formula; space group; theory; remark; highest-frequency Γ mode without LO–TO splitting [cm^-1]
MoW2Se6O27; P2_1/c; ML-r2SCAN+rVV10; without LO-TO splitting; 1099
potassium hexachlorotechnetate (K2TcCl6); Fm-3m; ML-r2SCAN+rVV10; without LO-TO splitting; 345
Na3PO3S; R3c; ML-r²SCAN; without LO-TO splitting; 1095
Mg3Ga2N4; C2/c; ML-r²SCAN; without LO-TO splitting; 716